Formula & Symmetry & Functional & Remark & Estimated E$_g$ [eV] \\
\hline
orthorhombic MgSc$_6$Se$_8$ & Pmmm, no. 47 & ML-HSE & - & 0.0 \\
cubic Ba$_2$NdTaO$_6$ & Fm$\bar{3}$m, no. 225 & ML-DD-r2SCANH & 4f levels left out & 5.9 \\
triclinic B$_6$H$_{13}$O$_3$P & P$\bar{1}$, no. 2 & ML-HSE & - & 6.8 \\
La2SiO4I2 & P-1 & ML-HSE & - & 4.5 \\
NaBa3N & P63/mmc & ML-HSE06 with spin-orbit coupling & - & 0.0 \\
CaBrF & P4/nmm & ML-GW (G₀W₀@r2SCAN) & - & 8.0 \\
monoclinic AcZn$_{24}$V$_{15}$O$_{64}$ & Cm, no. 8 & ML-HSE & - & 3.9 \\
Ta7S12 & P-31m & ML-HSE & - & 0.0 \\
Ag3GeTeS & I41md & ML-HSE06+D3 & - & 0.0 \\
trigonal KAgTa$_2$Ge$_4$O$_{14}$ & P3$_2$21, no. 154 & ML-HSE & - & 4.5 \\
Sn(NH3)IBr & P-1 & ML-HSE & - & 3.1 \\
monoclinic V$_3$Sb(PO$_4$)$_4$ & Pm, no. 6 & ML-HSE & - & 2.5 \\
orthorhombic MgTi$_2$O$_5$ (magnesium dititanate) & Cmcm, no. 63 & ML-HSE & - & 4.6 \\
rhombohedral Sr$_2$AsO$_3$N & R$\bar{3}$m, no. 166 & an ML model of an optimally tuned hybrid with spin-orbit coupling & - & 5.4 \\
rhombohedral Ba$_3$Pd$_4$Se$_9$ & R3m, no. 160 & ML-HSE & - & 1.0 \\
cubic KMn$_2$Mo$_2$H$_{10}$ & Fm$\bar{3}$m, no. 225 & ML-HSE & - & 0.0 \\
tetragonal Cu$_2$InSbSe$_4$ & I$\bar{4}$2m, no. 121 & ML-GW (G₀W₀@r2SCAN) & - & 0.6 \\
K2LaYTe8 & P21 & ML-HSE & - & 1.0 \\
monoclinic SrY$_3$HfN$_5$ & C2/c, no. 15 & ML-HSE & - & 1.2 \\
EuCr(PO4)2 & C2/c & ML-HSE & - & 0.6 \\
monoclinic In$_6$NiSbSe$_7$ & P2$_1$, no. 4 & ML-HSE & - & 0.8 \\
tetragonal Hf$_2$Pd$_2$IrHo & I$\bar{4}$2d, no. 122 & ML-HSE & 4f levels left out & 0.0 \\
rhombohedral LiCaO$_3$ & R3c, no. 161 & ML-HSE & - & 4.4 \\
triclinic C$_{23}$H$_{14}$O$_3$ & P$\bar{1}$, no. 2 & ML-G0W0 with spin-orbit coupling & - & 3.7 \\